Machine-learning estimates, not calculations

Nb(110)/LiAlSi(100) was studied in ML-estimated r2SCAN+rVV10 (remark: this method failed a lab check: work of separation), where its work of separation equals 3.13 J/m².
Within ML-estimated r2SCAN+rVV10, V₆Si₅(110)/BeS(110) (remark: this method failed a lab check: work of separation) is found to have a work of separation of 0.95 J/m².
Within ML-estimated r2SCAN+rVV10, P21/m TaS3(10-1) on I41/a CaZnF4(101) (remark: this method failed a lab check: work of separation) is found to have a work of separation of 0.34 J/m².
Cu₃Sn(100)/trigonal SiO₂(10-10) was studied in ML-estimated r2SCAN+rVV10 (remark: this method failed a lab check: work of separation), where its work of separation equals 1.74 J/m².
Within ML-estimated r2SCAN+rVV10, Nb₆C₅(11-1)/Er(0001) is found to have a work of separation of 3.66 J/m².
Within ML-estimated r2SCAN+rVV10, R-3m KDyS2(0001) on I41/amd ScVO4(100) is found to have a work of separation of 0.33 J/m².
Within ML-estimated r2SCAN+rVV10, Fm-3m NiSi2(111) on Pmn21 Ag3AsS4(010) (remark: this method failed a lab check: work of separation) is found to have a work of separation of 1.44 J/m².
Within ML-estimated r2SCAN+rVV10, ScNi₂(110)/KErTe₂(10-14) (remark: this method failed a lab check: work of separation) is found to have a work of separation of 1.55 J/m².
Within ML-estimated r2SCAN+rVV10, Ag₂BaGeS₄(001)/YPtSb(100) is found to have a work of separation of 1.28 J/m².
Within ML-estimated r2SCAN+rVV10, RbErO₂(0001)/CaPtF₆(01-12) is found to have a work of separation of 0.9 J/m².
Sc₂S₃(001)/NaI(110) was studied in ML-estimated r2SCAN+rVV10, where its work of separation equals 0.47 J/m².
Fe₂B(101)/rhombohedral GeTe(11-20) was studied in ML-estimated r2SCAN+rVV10 (remark: this method failed a lab check: work of separation), where its work of separation equals 1.97 J/m².
P63/mmc Ti3AlC2(0001) on P63/mmc Ti2GaC(0001) was studied in ML-estimated r2SCAN+rVV10, where its work of separation equals 4.82 J/m².
Within ML-estimated r2SCAN+rVV10, Fd-3m LiGa(111) on P63/mmc MoSe2(0001) (remark: this method failed a lab check: work of separation) is found to have a work of separation of 0.52 J/m².
CuAl₂(101)/MgAl₂O₄(110) was studied in ML-estimated r2SCAN+rVV10 (remark: this method failed a lab check: work of separation), where its work of separation equals 1.26 J/m².
TiRe(100)/YB₄(001) was studied in ML-estimated r2SCAN+rVV10, where its work of separation equals 5.82 J/m².